# Predictions of a model fitted to DFT (not calculations)

compound	functional	remark	interface separation energy [J/m^2]
tetragonal CuInSe2(101) covered by tetragonal CuAlS2(110), lattice match 2	ML-r²SCAN+rVV10	this method failed a lab check	0.55
rhombohedral Ba3V2O8(0001) covered by cubic MgAg(110), lattice match 2	ML-r²SCAN+rVV10	this method failed a lab check	0.58
cubic YAg(100) covered by tetragonal MoSi2(001), lattice match 4	ML-r²SCAN+rVV10	this method failed a lab check	3.59
cubic InP(110) covered by cubic Pt(110)	ML-r²SCAN+rVV10	this method failed a lab check	3.27
tetragonal Bi2O2Se(101) covered by trigonal MgBr2(0001)	ML-r²SCAN+rVV10	this method failed a lab check	0.21
cubic SiC2N4(110) covered by tetragonal Ta2Ni(211)	ML-r²SCAN+rVV10	this method failed a lab check	1.70
monoclinic Nb2O5(111) covered by tetragonal YSi2(103)	ML-r²SCAN+rVV10	this method failed a lab check	1.14
P42/mnm TiO2(101) on Pm-3m Mg3NF3(100), fit 2	ML-r²SCAN+rVV10	this method failed a lab check	1.48